Machine-learning estimates, not calculations

With ML-estimated r2SCAN+rVV10, we obtain for a cubic NdCd(111)/cubic PbTe(111) stack (remark: this method failed a lab check: work of separation) an ideal work of separation (W$_{sep}$) of 1.7 J/m².
With ML-estimated r2SCAN+rVV10, we obtain for a tetragonal Sn(110)/cubic Au(100) stack an ideal work of separation (W$_{sep}$) of 2 J/m².
Calculations on a hexagonal LaGa$_2$(10-12)/hexagonal BN(0001) stack with ML-estimated r2SCAN+rVV10 (remark: this method failed a lab check: work of separation) yield an ideal work of separation (W$_{sep}$) of 0.5 J/m².
With ML-estimated r2SCAN+rVV10, we obtain for a rhombohedral Ti$_2$O$_3$(0001)/cubic NdZn(111) stack an ideal work of separation (W$_{sep}$) of 2.8 J/m².
With ML-estimated r2SCAN+rVV10, we obtain for CuPd(110)/YPO$_4$(100) (zircon type) (remark: this method failed a lab check: a work of adhesion's change between two substrates) a separation work of 0.9 J/m².
With ML-estimated r2SCAN+rVV10, we obtain for a cubic LaPt$_2$(110)/cubic InSb(110) stack (remark: this method failed a lab check: work of separation) an ideal work of separation (W$_{sep}$) of 1.8 J/m².
With ML-estimated r2SCAN+rVV10, we obtain for Rh(111)/N-terminated TaN(11−21) (ε-TaN structure) (remark: this method has passed no lab check, and failed one on pairs that react) a separation work of 3.5 J/m².
With ML-estimated r2SCAN+rVV10, we obtain for a cubic LiGa(110)/cubic MgRh$_2$O$_4$(110) stack (remark: this method failed a lab check: work of separation) an ideal work of separation (W$_{sep}$) of 3.4 J/m².
Calculations on a hexagonal Hf(10-10)/hexagonal Si$_3$N$_4$(11-20) stack with ML-estimated r2SCAN+rVV10 (remark: this method failed a lab check: work of separation) yield an ideal work of separation (W$_{sep}$) of 3.8 J/m².
Calculations on C2/m CoGe(100) on F-43m CdSe(110) with ML-estimated r2SCAN+rVV10 (remark: this method failed a lab check: work of separation) yield an ideal work of separation (W$_{sep}$) of 1 J/m².
Calculations on P6/mmm LaCu2(0001) on P-6m2 WC(11-20) with ML-estimated r2SCAN+rVV10 yield an ideal work of separation (W$_{sep}$) of 3.4 J/m².
Calculations on Ce(001)/GeO$_2$(0001) (quartz structure) with ML-estimated r2SCAN+rVV10 (remark: this method failed a lab check: a work of adhesion's change between two substrates) yield a separation work of 1 J/m².
Calculations on W(110)/HfSiO$_4$(101) (zircon type) with ML-estimated r2SCAN+rVV10 (remark: this method failed a lab check: a work of adhesion's change between two substrates) yield a separation work of 1.7 J/m².
With ML-estimated r2SCAN+rVV10, we obtain for a cubic Li$_2$S(110)/monoclinic Ga$_2$O$_3$(100) stack an ideal work of separation (W$_{sep}$) of 0.8 J/m².
With ML-estimated r2SCAN+rVV10, we obtain for a tetragonal TaO$_2$(100)/cubic K(110) stack an ideal work of separation (W$_{sep}$) of 1.1 J/m².
With ML-estimated r2SCAN+rVV10, we obtain for Ir(111) on La-ended La2SiO5(010) (X1 oxyorthosilicate structure) (remark: this method failed a lab check: a work of adhesion's change between two substrates) a separation work of 1.1 J/m².